Estimated by a model fitted to DFT

Compound; Theory; Remark; Interfacial work of separation [J/m²]
Pm-3m LaPd3(100) on F-43m GaAs(110); surrogate r2SCAN+rVV10; this method failed a lab check: work of separation; 2.01